Estimates from a network trained on simulations for possibly hypothetical materials (not calculations).

We ran ML-HSE06 on triclinic C$_{12}$F$_{18}$N$_4$NiO$_3$ (P$\bar{1}$, triclinic) and found that its predicted electronic band gap is 3.96 eV.

When In$_x$Ga$_{1-x}$As (x = 0.375)/In$_{0.5}$Al$_{0.5}$As$_{0.9375}$Sb$_{0.0625}$ on a (001) InP substrate is calculated with ML-HSE06 + spin-orbit coupling (remark: this method failed a lab check), the barrier height for electrons going from the first layer to the second layer is 0.48 eV.

We ran ML-r²SCANh on BaCu2O4 (I41/a) and found that its total (electronic + ionic) dielectric constant is 11.5.

We ran ML-r2SCAN on amorphous SiO$_2$/HfO$_2$ with a mixed-oxide dipole layer (75% Mg, 25% Zr) (remark: a learned potential made the glass; this method failed a lab check; the HfO2 is largely crystalline) and found that its threshold-voltage change (ΔV$_{TH}$) is -0.279 V.

We ran ML-r2SCAN on the GdSi/ZnO (0001) interface and found that its specific interface energy γ$_i$ is -4.18 J m⁻².

We ran ML-r2SCAN on a neutral vacant manganese site in tetragonal Zr$_4$MnCu (P4/mcc, tetragonal) (in the manganese-rich limit) and found that its formation enthalpy is 1.62 eV.

When Mg4ZnSe5 (P3m1) is calculated with ML-r²SCAN+rVV10, the hole effective mass m$_p$* is 1.52 m0.

We ran ML-r2SCAN on orthorhombic Li$_8$Mn$_8$Te$_7$As$_8$Se (Pca2$_1$, orthorhombic) and found that its compression modulus is 35.5 GPa.

We ran ML-r²SCAN with hybrid band edges on a-AlYO$_3$/InGaAs$_2$ (remark: a learned potential made the glass; this method failed a lab check) and found that its electron barrier height is 2.91 eV.

We ran ML-r2SCAN on tetragonal CoIr$_2$ (P4mm, tetragonal) and found that its predicted electronic band gap is 0.00 eV.

We ran ML-r²SCAN+rVV10 on a-GeAsTe (atomic ratio Ge:As:Te = 33:47:20) (remark: a learned potential made the glass) and found that its tensile modulus is 34.3 GPa.

We ran ML-r²SCAN+rVV10 with HSE06 band edges on the face-centered cubic Ag (100)/tetragonal AlGaAs$_2$ (001) [zincblende (100)] interface (remark: this method failed a lab check) and found that its n-type Schottky barrier is 1.09 eV.

When CuAu(101) on PdCoO2(01−11) (delafossite structure) is calculated with ML-r²SCAN+rVV10 (remark: this method failed a lab check), the ideal work of separation is 1.85 J m⁻².

We ran ML-r2SCAN on the YIr$_2$/Si (110) interface and found that its specific interface energy γ$_i$ is -0.19 J m⁻².

We ran ML-r2SCAN on monoclinic Na$_2$LaPuSe$_4$ (P2/m, monoclinic) (at 300 kelvin) and found that its κ$_{lat}$ without phonon-isotope scattering is 2.17 W/(m K).

When monoclinic LiBaPuO$_5$ (C2/c, monoclinic) is calculated with ML-r2SCAN, the E$_f$ is -2.69 eV/atom.